Predictions of a model fitted to DFT for possibly hypothetical materials

formula & space group & method & imaginary dielectric function ε_2 (interband only) at 3 eV \\
\hline
TiAsTe & Immm & ML-DFT-r2SCAN & 21.1 \\
Sr₂Ga₃Si₄ & C2/m & ML-DFT-r2SCAN & 20.0 \\